Machine-learning estimates, not calculations

corundum Al2O3 in R-3c, Te_i migration, charge state -2; surrogate hybrid DFT (HSE06); migration barrier: 2.02 eV